These notes report only estimates from a machine-learned model of what the named methods would give, not calculations or measurements. Some random noise has been added.

Method: ML-DFT-HSE06; property: association energy (positive = bound) for neutral pair from neutral constituents; structure: the sodium–palladium complex (Na(i)–Pd(Ge)) in α-Ge; value: about 1.41 eV.
ML-DFT-HSE06 | the Ti_i defect added to a single GeV defect in Si | incremental binding energy (separate cluster and interstitial minus the combined complex, all neutral) | 3.2 eV
The predicted relaxed work of separation (impurity left on the energetically preferred surface) for In(101) on Co2Si-structured Ni2Si(210) with N at a dose of 1.2e15 cm^-2 between them (remark: not checked against measurements), using ML-DFT-r2SCAN, is 0.6 J m-2.
What does ML-r2SCAN+rVV10 give for the relaxed separation work (lower of the values for leaving the impurity on the film or on the substrate) of the Au(111)-on-rock salt-structured BaO(001) interface carrying B at a coverage of 0.60 ML (remark: this method failed a lab check: a work of adhesion's change between two substrates)? 2.01 J m-2.
Entry for interstitial H next to interstitial Zr in hexagonal La2O3 (P-3m1): ML-DFT-HSE06 association energy for neutral defects (> 0 is attractive) = 1.8 eV.
We report the ML-DFT-HSE06 complex binding energy (neutral defects, energy released on pairing) for a complex of an Y substitutional on Ge and a Cr substitutional on Si (Y_Ge–Cr_Si) in zinc-blende SiGe (F-43m, compositionally ordered alloy) as 2.6 eV.
For a single F interstitial attached to a dopant-vacancy complex of composition As4V in silicon (Si), the ML-DFT-HSE06 interstitial detachment energy (cost of moving the added interstitial far from the cluster, all species neutral) is 0.5 eV.
Entry for the Cl-Co pair (Cl_{O}–Co_{i}) in cassiterite (tin dioxide): ML-DFT-HSE06 complex binding energy (neutral pair from neutral constituents, positive if bound) = -0.4 eV.
Entry for an interface between Sc (hcp) and Ge(110) containing Al on a host lattice site (remark: an idealized interface): ML-DFT-r2SCAN segregation energy (energy change on moving the dopant from inside the semiconductor to its most stable interface site) = -0.4 eV.
ML-DFT-r2SCAN relaxed separation energy per unit area for Nb(110) in contact with YB-terminated aluminium diboride-structured YB2(11-21) across an interface containing Ti at a dose of 1.1e15 cm^-2 (remark: not checked against measurements): about 3.4 J m-2.
Going by ML-DFT-HSE06, the binding energy (positive if they attract) (between neutral defects) for Pdᵢ-C_{S} in 2H-MoS₂ (#194) should be 2.3 eV.
ML-r2SCAN+rVV10 predicts the relaxed interfacial work of separation for the interface between La(111) and CrB-structured VB(101) containing 3.9e14 Cl atoms per square centimetre (remark: this method has passed no lab check, and failed one on pairs that react) to be about 2.22 J m-2.
The ML-DFT-r2SCAN result for the relaxed separation energy per unit area of Zr(0001) on FeB-structured TiSi(110) with Zr at 1/2 monolayer coverage where the two meet (remark: not checked against measurements) is 3.3 J m-2.
Turning to Si on As's site next to interstitial Ru in zinc-blende GaAs (F-43m), the ML-DFT-HSE06 binding energy for neutral pair from neutral constituents (> 0 is attractive) amounts to about 1.3 eV.
ML-DFT-HSE06 puts the binding energy (positive if they attract) (between neutral defects) for a Bi substitutional on Si adjacent to Pd in an interstitial position in β-silicon nitride (P63/m) at 1.1 eV.
